Calculated results with some random noise added

With approximate HSE06, we obtain for a complex of F substituting for N and Sc substituting for Ga at nearest-neighbour separation in wurtzite GaN (P63mc) a binding energy of the neutral pair of 0.55 eV.
With approximate HSE06, we obtain for H at an interstitial site paired with Ti at a site normally held by Ga at nearest-neighbour distance in β-Ga2O3 a complex binding energy with E_F at the conduction band's bottom of 0.19 eV.
With approximate HSE06, we obtain for the O_i-O_i complex in beta-Si3N4 (P63/m) (remark: O_i–O_i can rearrange into a lower defect; the host may rearrange around O_i(-2)) a pair binding energy at total charge -2 of 1.85 eV.
With approximate HSE06, we obtain for tin in place of one silicon atom next to an extra, interstitial oxygen atom in alpha-quartz SiO2 (P3221) a binding energy of the +1 complex of 0.51 eV.
Calculations on the H interstitial in the first coordination shell of one C atom in place of a host Si atom in 4H-SiC with approximate HSE06 yield an association energy for C_Si(0) + H_i(+1) → C_Si–H_i(+1) of 1.05 eV.
Calculations on the Ti_Hf substitutional defect paired with Sn substituting for Hf at nearest-neighbour distance in monoclinic HfO2 (P21/c) with approximate HSE06 yield a binding energy for E_F pinned at the conduction band's bottom of -0.2 eV.
With approximate HSE06, we obtain for a complex of a single O vacancy and the Al monovacancy at nearest-neighbour separation in rhombohedral perovskite LaAlO3 a binding energy (positive if they attract) (v_Al(-3) + v_O(0) → v_Al–v_O(-3)) of 0.41 eV.
Calculations on the nearest-neighbour configuration of Y on the Zr sublattice and the O vacancy in HfZrO4 (Pc) (an ordered alloy) with approximate HSE06 yield a binding energy with the Fermi level at the conduction band's bottom of -0.35 eV.
Calculations on N on Se's site next to Nb on W's site in bulk 2H-WSe2 with approximate HSE06 yield a binding energy of the pair in charge state -1 of -0.2 eV.
Calculations on the Zn_Ga substitutional defect directly beside Al occupying one Ga site in InGaZnO4 (P2/m) (an ordered alloy) with approximate HSE06 yield a binding energy (positive if they attract) (Fermi level at the valence band's top) of 0.29 eV.
Calculations on N on Ge's site next to interstitial H in diamond-cubic Ge (Fd-3m) with approximate HSE06 yield a complex binding energy with E_F at the valence band's top of 1.05 eV.
With approximate HSE06, we obtain for Ge occupying one Al site and the Mg-on-Al substitution on neighbouring sites in α-Al2O3 a fixed-charge binding energy for Ge_Al(-1) + Mg_Al(-1) → Ge_Al–Mg_Al(-2) of -0.48 eV.
With approximate HSE06, we obtain for the Al_Ge substitutional defect adjacent to an empty O lattice site in rutile GeO2 (P42/mnm) a neutral-state association energy of 2.65 eV.
Calculations on a complex of Ga replacing a Sb atom and Ga on the Sb site in zinc-blende GaSb with approximate HSE06 (remark: Ga_Sb(-1) may not be converged) yield a fixed-charge binding energy (q = -3) of -0.38 eV.
Calculations on In on Si's site next to interstitial C in Si-I with approximate HSE06 yield a charge-conserving binding energy for In_Si(-1) + C_i(0) → In_Si–C_i(-1) of 1.59 eV.
With approximate HSE06, we obtain for the Si_Zr-Y_Zr pair in monoclinic ZrO2 (remark: some electrons of Si_Zr–Y_Zr(-3) may be the host's own; some electrons of Si_Zr(-2) may be the host's own) a binding energy (positive if they attract) (Si_Zr(-2) + Y_Zr(-1) → Si_Zr–Y_Zr(-3)) of -0.21 eV.